ML-DFT (r2SCAN) predicts that Cu6ZnGe (P-6m2) has an elastic constant (C11) of 223 GPa.
ML-DFT (r2SCAN) predicts that AlRaSiH (R3m, rhombohedral) has a largest shear thickness coupling k2 of 0.8 %.
ML-r2SCAN+rVV10 with HSE06 band edges predicts that a V_S center in Ag2FeAlSO3 (P-1, triclinic) (in the growth regime where the defect forms most readily) (remark: further charges may be stable) has a formation energy with Fermi level at valence band top (charge 0) of 1.56 eV.
ML-DFT (r2SCAN) predicts that Au5Pd6Y (Cmmm, orthorhombic) has a states at Fermi level with spin-orbit coupling of 0.282 per eV per atom.
ML-DFT (r2SCAN) gives SnPd6Mn2 (C2/m, monoclinic) a largest spin moment within a sphere of 4.16 μB.
ML-DFT (r2SCAN) gives Ca2BeB6O12 (P-1) a vibrational free energy (50 K) of 117.3 meV/atom.
ML-DFT (r2SCAN) predicts that the (111) surface of BiMgVO5 (P21/c) has a filled surface states above valence top of 0.410 eV.
ML-hybrid DFT (HSE06) predicts that a (110) slab of MnBa2O4 (I41/acd, tetragonal) (from the bulk band edges) has an electron affinity of 3.54 eV.
ML-DFT (r2SCAN) predicts that Ga5InFe3 (P6/mmm, hexagonal) has a unscreened plasma energy of free electrons of 3.49 eV.
ML-r2SCAN+rVV10 gives ScBa3Se5 (P63/mcm, hexagonal) an elastic constant (C11) of 77 GPa.
ML-DFT (r2SCAN) gives ZnRhAg6 (P-4, tetragonal) a lowest plasmon of 8.4 eV.
ML-DFT (r2SCAN) gives epsilon-ZnO2H2 a largest longitudinal d of 4.5 pC/N.
ML-r2SCAN+rVV10 gives a (111) slab of Bi3LuO4Cl4 (Amm2, orthorhombic) a predicted gap at face of 3.01 eV.
ML-hybrid DFT (HSE06) predicts that TaMnSrLiS6 (F-43m, cubic) has a density of 4.26 g/cm³.
ML-DFT (r2SCAN) predicts that SrPt (P63/mmc) has an interband ε2 (1 eV) of 10.3.
ML-r2SCAN with HSE06 band edges gives a vanadium self-interstitial in VLaO4 (Cmcm, orthorhombic) (in the growth regime where the defect forms most readily) (remark: further charges may be stable) a formation energy with Fermi level at valence band top (charge +1) of -1.53 eV.